Crystal	Symmetry	Theory	Result
Zn₅GaSi(001) surface	P4/mmm, No. 123	ML-DFT-r2SCAN	vacuum work function 4.38 eV
C₈H₉BrN₂O	P2₁, No. 4	ML-r²SCAN+rVV10	average electron effective mass 5.4 m_e